Within ML-r2SCAN+rVV10, SrAu<sub>2</sub>BiSb (space group P2<sub>1</sub>/m) is found to have a cohesive energy of 3.6 eV atom⁻¹.

Within ML-r2SCAN+rVV10, K<sub>3</sub>Pt<sub>3</sub>Bi<sub>2</sub> (space group Cmcm) is found to have a cohesive energy of 3.6 eV atom⁻¹.

Within ML-DFT-r2SCAN, Y<sub>6</sub>AgSe<sub>5</sub> (space group C2/m) is found to have a cohesive energy of 5.1 eV atom⁻¹.

La4Au2Al (space group Cc) was studied in ML-DFT-r2SCAN, where its cohesive energy equals 4.4 eV atom⁻¹.

TiCo<sub>2</sub>C<sub>6</sub>O<sub>7</sub>F<sub>6</sub> (space group Fm-3m) was studied in ML-DFT-r2SCAN, where its cohesive energy equals 5.5 eV atom⁻¹.

Within ML-r2SCAN+rVV10, PrBi5O9 (space group Cm) is found to have a cohesive energy of 4.5 eV atom⁻¹.

Ca6Bi2VS (space group P42mc) was studied in ML-r2SCAN+rVV10, where its cohesive energy equals 3.6 eV atom⁻¹.

Within ML-DFT-r2SCAN, Cu<sub>2</sub>FeAsS<sub>4</sub> (space group I-42m) is found to have a cohesive energy of 3.7 eV atom⁻¹.